Machine-learning estimates, not calculations

{"compound": "film of hexagonal WC (11-20) on rhombohedral ZnPdF6 (0001)", "method": "ML-r2SCAN+rVV10", "remark": "this method failed a lab check: work of separation", "interfacial work of separation [J/m2]": 4.8}
{"compound": "film of orthorhombic IrSi (010) on tetragonal V3B2 (110)", "method": "ML-r2SCAN+rVV10", "interfacial work of separation [J/m2]": 4.9}
{"compound": "film of fcc Cu (100) on monoclinic Gd3BiO3 (100)", "method": "ML-r2SCAN+rVV10", "remark": "this method failed a lab check: work of separation", "interfacial work of separation [J/m2]": 1.5}
{"compound": "P-62m Pd2Ge(11-21) on F-43m AlSb(110)", "method": "ML-r2SCAN+rVV10", "remark": "this method failed a lab check: work of separation", "interfacial work of separation [J/m2]": 1.4}
{"compound": "Ag (111)/Ta2Si (112) (CuAl2 structure) interface", "method": "ML-r2SCAN+rVV10", "remark": "this method has passed no lab check, and failed one on pairs that react", "interfacial work of separation [J/m2]": 2.5}
{"compound": "film of orthorhombic IrSi (010) on rhombohedral RbSmO2 (0001)", "method": "ML-r2SCAN+rVV10", "remark": "this method failed a lab check: work of separation", "interfacial work of separation [J/m2]": 0.5}
{"compound": "film of cubic SrTl (110) on hexagonal AgCoO2 (10-10)", "method": "ML-r2SCAN+rVV10", "remark": "this method failed a lab check: work of separation", "interfacial work of separation [J/m2]": 1.6}
{"compound": "film of tetragonal YSi2 (001) on hexagonal LaZn5 (0001)", "method": "ML-r2SCAN+rVV10", "interfacial work of separation [J/m2]": 2.4}
{"compound": "film of hexagonal TaB2 (10-11) on marcasite-type NiSb2 (010)", "method": "ML-r2SCAN+rVV10", "interfacial work of separation [J/m2]": 1.3}
{"compound": "film of cubic Si (110) on cubic Ag2O (110)", "method": "ML-r2SCAN+rVV10", "interfacial work of separation [J/m2]": 3.7}
{"compound": "Fm-3m NaCl(100) on I41/amd TiO2(112)", "method": "ML-r2SCAN+rVV10", "interfacial work of separation [J/m2]": 0.5}
{"compound": "film of orthorhombic FeP2 (001) on cubic MgAl2O4 (111)", "method": "ML-r2SCAN+rVV10", "interfacial work of separation [J/m2]": 2.5}
{"compound": "film of cubic RuAl (111) on hexagonal BeO (11-20)", "method": "ML-r2SCAN+rVV10", "remark": "this method failed a lab check: work of separation", "interfacial work of separation [J/m2]": 1.1}
{"compound": "Fd-3m C(111) on F-43m CuI(111)B", "method": "ML-r2SCAN+rVV10", "interfacial work of separation [J/m2]": 0.9}
{"compound": "film of CuAu-type NbIr (101) on cubic TiRu (111)", "method": "ML-r2SCAN+rVV10", "interfacial work of separation [J/m2]": 4.4}
{"compound": "film of cubic RbI (100) on tetragonal CsAuCl3 (112)", "method": "ML-r2SCAN+rVV10", "interfacial work of separation [J/m2]": 0.1}
{"compound": "film of tetragonal MoSi2 (110) on rhombohedral KYS2 (0001)", "method": "ML-r2SCAN+rVV10", "remark": "this method failed a lab check: work of separation", "interfacial work of separation [J/m2]": 0.3}
{"compound": "film of orthorhombic Sr3As4 (110) on tetragonal AgIn5Se8 (001)", "method": "ML-r2SCAN+rVV10", "interfacial work of separation [J/m2]": 0.7}
{"compound": "film of cubic HfN (100) on cubic KBr (100)", "method": "ML-r2SCAN+rVV10", "remark": "this method failed a lab check: work of separation", "interfacial work of separation [J/m2]": 0.5}
{"compound": "film of MgCu2-type ZrW2 (110) on cubic CdTe (110)", "method": "ML-r2SCAN+rVV10", "remark": "this method failed a lab check: work of separation", "interfacial work of separation [J/m2]": 2.2}
{"compound": "Fm-3m Pt(110) on Fd-3m Bi2Sn2O7(110)", "method": "ML-r2SCAN+rVV10", "remark": "this method failed a lab check: work of separation", "interfacial work of separation [J/m2]": 1}
{"compound": "film of cubic LuRh2 (100) on tetragonal Y2BiO2 (101)", "method": "ML-r2SCAN+rVV10", "interfacial work of separation [J/m2]": 2.4}
{"compound": "film of hexagonal Sr (10-10) on orthorhombic Ba2ZnBi2 (010)", "method": "ML-r2SCAN+rVV10", "remark": "this method failed a lab check: work of separation", "interfacial work of separation [J/m2]": 0.6}
{"compound": "film of cubic BaMoO3 (111) on hexagonal WC (11-20)", "method": "ML-r2SCAN+rVV10", "interfacial work of separation [J/m2]": 4}